# Neural-network predictions for real and hypothetical materials

Crystal  Space group  System  Theory  Lattice heat diffusivity [mm²/s]
Y2VMoO6  R3  at 300 K  ML-r2SCAN+U  3.40
Al$_{2}$NbO$_{7}$P  Cm  absolute temperature 300 K  ML-r2SCAN+U  3.9
SnSr$_{5}$Te$_{6}$  C2/m  absolute temperature 300 K  ML-r2SCAN+rVV10  2.93
S$_{28}$Sb$_{7}$Si$_{14}$Tm$_{5}$  P4/mmm  absolute temperature 300 K  ML-r2SCAN+rVV10  1.43
In2GeTe  I-42d  at 300 K  ML-r2SCAN+rVV10  4.4
S$_{3}$Sb$_{2}$  R$\bar{3}$m  absolute temperature 300 K  ML-r2SCAN+rVV10  1.18
AgBr$_{5}$LaRb  C2/c  absolute temperature 300 K  ML-r2SCAN+rVV10  0.312
B$_{6}$O$_{18}$SnSr$_{6}$Zn  R$\bar{3}$  absolute temperature 300 K  ML-r2SCAN  0.84